Estimates, from a fitted model

# ML-estimated electron effective mass [m_e]; ML-estimated bulk modulus [gigapascals]; ML-estimated atomic volume [Å³]; ML-estimated bandgap [eV]
Ge0.61Sn0.39Te, 0.17 33.7 29.1 0.50
Cu0.33Cd1.12In1.1Ti0.45O4, 1.1 162 12.51 2.6
Ni0.03Co0.97Cl2 (R-3m), 16 26.2 21.2 3.8
Ge3Os2S10, 1.1 35.5 20.4 1.4
I2Te, 0.59 13.0 40.2 1.5
GaCa2ScO5, 0.56 131 13.07 5.2
AgBi5S8, 0.26 49.0 25.0 0.8
ordered Al0.5Ga0.5Sb, 0.10 57 28.6 1.2
Si0.16Ge0.84, 0.12 78 22.1 0.9
HgIn0.06Cr1.94Se4, 0.15 76 22.3 0.70
Al0.8In0.2As, 0.25 71 23.6 2.2
Sn3S4, 0.57 28.6 23.9 1.1
Sr3Al2P4, 0.67 56 24.9 2.0
RhBr3, 1.7 23.5 25.5 1.5
ZnSiSb2, 0.24 59 27.0 1.2
ScTlS2O8, 2.7 32.1 14.81 5.5
Er0.0085Tb0.1615MoSe2, 4.1 75 20.5 0.64
Cd1.45In1.1Pt0.135Sn0.315O4, 0.21 166 12.77 2.8
YKO2, 0.71 85 15.93 6.1
Lu2EuTe4, 0.49 42.5 32.6 1.2